{"compound": "Fe3O4(100) on Sr2NI(0001)", "method": "ML-r2SCAN+rVV10 with HSE06 band edges", "remark": "this method failed a lab check", "electron barrier [eV]": 0.85}
{"compound": "Ca(100) on Ga2Te5(121)", "method": "ML-r2SCAN+rVV10 with HSE06 band edges", "remark": "this method failed a lab check", "electron barrier [eV]": 0.37}
{"compound": "NiSb2(110) on Ba2Bi2O5(100)", "method": "ML-r2SCAN+rVV10 with HSE06 band edges", "remark": "this method failed a lab check", "electron barrier [eV]": 0.59}
{"compound": "LaRh(010) on ZnV2O6(201)", "method": "ML-r2SCAN+rVV10 with HSE06 band edges", "remark": "this method failed a lab check", "electron barrier [eV]": 0.49}
{"compound": "ScPt3(100) on ZnSe(100), lattice match 2", "method": "ML-r2SCAN+rVV10 with HSE06 band edges", "remark": "this method failed a lab check", "electron barrier [eV]": 1.45}
{"compound": "P42/mnm RuO2(110) on P21/m ZrSe3(001)", "method": "ML-r2SCAN+rVV10 with HSE06 band edges", "remark": "this method failed a lab check", "electron barrier [eV]": 0.51}
{"compound": "P63/mcm Hf5Ge3(10-10) on Fd-3m Ge(100)", "method": "ML-r2SCAN+rVV10 with HSE06 band edges", "remark": "this method failed a lab check", "electron barrier [eV]": 0.64}
{"compound": "Fm-3m Cu(100) on Fm-3m MgO(100)", "method": "ML-r2SCAN+rVV10 with HSE06 band edges", "remark": "this method failed a lab check", "electron barrier [eV]": 3.37}
{"compound": "LaSb(100) on Cu2CdSiTe4(103)", "method": "ML-r2SCAN+rVV10 with HSE06 band edges", "remark": "this method failed a lab check", "electron barrier [eV]": 0.59}
{"compound": "Zn(0001) on BaTiF6(11-20)", "method": "ML-r2SCAN+rVV10 with HSE06 band edges", "remark": "this method failed a lab check", "electron barrier [eV]": 0.53}
{"compound": "MgPd(100) on PbS(100)", "method": "ML-r2SCAN+rVV10 with HSE06 band edges", "remark": "this method failed a lab check", "electron barrier [eV]": -0.07}
{"compound": "Mo(110) on Ag2BaSnS4(001)", "method": "ML-r2SCAN+rVV10 with HSE06 band edges", "remark": "this method failed a lab check", "electron barrier [eV]": 0.98}